Every entry in this file is a machine-learned estimate of what the listed functional would return, not a calculated or measured result. Some random noise has been added.

For a system consisting of Sb (0001)/Mo-terminated A15-type Mo₃Si (001) with an amount of Si equivalent to 1.83 ML between film and substrate (remark: not checked against measurements), the ML-predicted r²SCAN relaxed work of separation is 0.2 J/m².
Checked the ML-predicted HSE06 binding energy (positive if they attract) (between neutral defects) for the Au-C pair (Au_{Ge}–C_{Ge}) in diamond-cubic germanium and got -0.2 eV.
ML-predicted HSE06 predicts the binding energy (neutral defects, positive means attraction) for a sulfur–phosphorus defect pair (S_N–P_N) in β-N4Si3 to be 1.1 eV.
Estimated film-substrate work of separation (including relaxation, with the impurity remaining on the surface where it is more stable) for La (001) deposited over 1.14 ML of Al on B-terminated aluminium diboride-type TiB₂ (0001) (remark: this method has passed no lab check, and failed one on pairs that react) (ML-predicted r2SCAN+rVV10): 4.15 J/m².
